Estimated by a model fitted to DFT

formula  theory  remark  work of separation (WoS) [J/m^2]
R-3m PdCoO2(01-12) on R3m GeTe(11-20)  ML-predicted r2SCAN+rVV10  this method failed a lab check: work of separation  1.1
I4/mcm Mo5Si3(110) on Fm-3m HfO2(110)  ML-predicted r2SCAN+rVV10  this method failed a lab check: work of separation  1.8